compound & symmetry & functional & result \\
\hline
Sn₇Sr₇BaGeO₂₄ & No. 4 & ML-DFT-r2SCAN & hole mass 2.68 m0 \\
Hf₂PbO₆ & No. 162 & ML-B3LYP & ε_s 23.0 \\